Estimates, from a fitted model

# ML-estimated coefficient of thermal conductivity [W/(m K)]
Sc3Tl2F11 = 1.65
Zn2Ru = 28.8
Mg2NiSe4 = 1.65
Na3HfNb3P2O16 = 1.37
Yb2NiSe2W2O14 = 2.36
Ca7Yb4O13 [C2/c] = 3.50
BaCaAg2P2 = 1.96
DySi2Sn2 = 24.2
Er2Yb0.5Lu1.5Y2Si6O21 = 4.24
BaPrPO = 1.60
BiCu3S4 = 1.79
BaGa2Ge0.98Si0.02Se6 = 0.66
CeOSbS2 = 0.91
Nd2MgRuSe6 = 0.95
KRb3Co3F10 = 2.36
Li0.12Ag1.88Ga2SeS3 = 0.69
Yb0.014Eu0.006MgGeN2O0.03 = 19.5
Er2Eu2Gd2Si6O21 = 3.60
Yb2Y0.16Er2Lu1.84Si6O21 = 4.17
Rb2NaZnBr5 = 0.54
Cs5K4Ge3As7 = 0.74
Ba0.58Pb0.42S = 0.76
La1.6Nd0.4O3 = 2.15
Ca0.94La0.06TcO3 = 4.23